Formula, Space group, Case, Theory, Remark, (0/+) defect level above the top of the valence band [eV]
copper magnesium chloride Cu2Mg3Cl8, C2/m, vacancy on the Cl sublattice, ML-r2SCAN+rVV10 with HSE06 band edges, further charges may be stable, 2.48
sodium yttrium telluride NaYTe2, R-3m, vacancy on the Te sublattice, ML-DD-RSH-CAM, further charges may be stable, 1.93
ordered Sc2Se0.5S2.5, C2/m, Zr atom occupying a Sc lattice site, ML-r2SCAN with HSE06 band edges, further charges may be stable, 0.91
barium cadmium oxide Ba3CdO4, P4/mmm, F atom occupying an O lattice site, ML-HSE06, further charges may be stable, 2.20
thallium hafnium sulfide Tl4HfS4, P-1, F atom occupying a S lattice site, ML-HSE06, further charges may be stable, 1.97
B5 O12 Tm3, Pmna, Zr atom occupying a Tm lattice site, ML-r2SCAN with HSE06 band edges, further charges may be stable; 4f levels left out, 4.91
magnesia, -, Mn atom occupying a Mg lattice site, ML-HSE06, further charges may be stable, 2.64
AgInS2, I-42d, Ba on Ag's site, ML-r2SCAN with HSE06 band edges, further charges may be stable, 1.45
DyPtSb, F-43m, Se on Sb's site, ML-r2SCAN with HSE06 band edges, further charges may be stable; 4f levels left out, 0.74
YAgTe2, P-421m, Ni on Ag's site, ML-HSE06, further charges may be stable, 0.25
Ga4As3P, P-43m, Si on Ga's site, ML-HSE06, further charges may be stable, 1.66
rubidium yttrium bismuth selenide Rb3Y2BiSe6, C2/m, Si atom occupying a Bi lattice site, ML-r2SCAN+rVV10 with HSE06 band edges, further charges may be stable, 1.41
aluminum arsenide, P63mc, antisite As on the Al sublattice, ML-DD-RSH-CAM, further charges may be stable, 1.14
Ga2 Ge1 Mg1 N4, I-42m, Si atom occupying a Ga lattice site, ML-r2SCAN with HSE06 band edges, further charges may be stable, 3.46
As1 O1 Sb1 Sr4, I4mm, Mo atom occupying a Sb lattice site, ML-r2SCAN+rVV10 with HSE06 band edges, further charges may be stable, 0.47
As4 Fr1 I1 O6, P6/mmm, Al atom occupying a Fr lattice site, ML-r2SCAN with HSE06 band edges, further charges may be stable, 2.20
titanium niobium oxide TiNb3O6, R-3, C atom occupying an O lattice site, ML-HSE06, further charges may be stable, 0.35
scandium carbide Sc4C3, I-43d, N atom occupying a C lattice site, ML-HSE06, further charges may be stable, 0.99
barium molybdate, I41/a, I atom occupying an O lattice site, ML-r2SCAN with HSE06 band edges, further charges may be stable, 3.65
nitrogen oxide trifluoride, P63mc, O self-interstitial, ML-r2SCAN with HSE06 band edges, further charges may be stable, 2.32
ordered MgSe0.75S0.25, Pmn21, Cl atom occupying a S lattice site, ML-DD-RSH-CAM, further charges may be stable, 4.33
ordered CdSe0.25S0.75, Pmn21, Fe atom occupying a Cd lattice site, ML-HSE06, further charges may be stable, 0.68
zinc silicon phosphide, I-42d, Al atom occupying a Zn lattice site, ML-r2SCAN with HSE06 band edges, further charges may be stable, 1.94
bismuth scandium oxide BiScO4, Cmmm, C atom occupying an O lattice site, ML-r2SCAN with HSE06 band edges, further charges may be stable, 1.78
BaInGaO4, R3m, Al on Ba's site, ML-HSE06, further charges may be stable, 3.44
Mg2Cd3Se5, I-4m2, V on Mg's site, ML-r2SCAN+rVV10 with HSE06 band edges, further charges may be stable, 1.58
ordered Cd0.25Zn0.75Se, P-4m2, Al atom occupying a Zn lattice site, ML-DD-RSH-CAM, further charges may be stable, 2.66
Rh1 S3 Sb1, Pnma, F atom occupying a S lattice site, ML-r2SCAN with HSE06 band edges, further charges may be stable, 0.94
Ca4Bi2O, I4/mmm, N on O's site, ML-r2SCAN+rVV10 with HSE06 band edges, further charges may be stable, 0.01
magnesium beryllium oxide MgBe4O5, P3m1, interstitial H atom, ML-r2SCAN with HSE06 band edges, further charges may be stable, 3.87
lead titanium tin oxide PbTi2SnO6, R3m, O self-interstitial, ML-HSE06, further charges may be stable, 0.44
Te, P3121, I on Te's site, ML-HSE06, further charges may be stable, 0.61